Rough figures, taken from calculations and perturbed at random

approximate HSE06 predicts that N on O's site next to Sr on Hf's site in HfO2 (Pca21) has an energy gain upon N_O(+1) + Sr_Hf(-2) → N_O–Sr_Hf(-1) of 0.77 eV.
approximate HSE06 predicts that a complex of interstitial carbon and an extra, interstitial oxygen atom in diamond cubic Si has a charge-conserving binding energy for C_i(0) + O_i(0) → C_i–O_i(0) of 1.56 eV.
approximate HSE06 predicts that an empty Ga lattice site as a nearest neighbour of substitutional C on the N site in wurtzite GaN (P63mc) (remark: C_N–v_Ga(0) can rearrange into a lower defect; C_N–v_Ga can rearrange into a lower defect) has a binding energy (positive if they attract) (between neutral defects) of 2.76 eV.
approximate HSE06 predicts that the Hf_In-V_Ga complex in crystalline InGaZnO4, with Ga and Zn ordered in rows (remark: Hf_In–v_Ga can rearrange into a lower defect; v_Ga can rearrange into a lower defect) has a charge-conserving binding energy for Hf_In(+1) + v_Ga(-3) → Hf_In–v_Ga(-2) of 0.85 eV.
approximate HSE06 predicts that a vacancy of B next to interstitial H in BN (F-43m) has a pair binding energy (v_B(-2) + H_i(+1) → v_B–H_i(-1)) of 6.33 eV.
approximate HSE06 predicts that the Sc-on-Zr substitution with Nb at a site normally held by Zr as its nearest neighbour in monoclinic ZrO2 (P21/c) has a binding energy (positive if they attract) (Fermi level at the conduction band's bottom) of -0.1 eV.